Surrogate-model predictions

Q: What does ML-estimated HSE06 give for the K interstitial and a single Ti atom replacing Hf on neighbouring sites in baddeleyite-type HfO2 (remark: shallow levels aren't counted)?
A: The transition level above valence band (+2/+1) is 0.25 eV.